Calculated results with some random noise added

- ferroelectric orthorhombic hafnia, nitrogen replacing oxygen neighboring silicon replacing hafnium: approximate HSE06 (remark: N_O–Si_Hf(+5) has rearranged away from the named sites; N_O–Si_Hf(+5) may not be converged; N_O–Si_Hf(+4) has rearranged away from the named sites) (4+/5+) charge transition level above the VBM 1.84 eV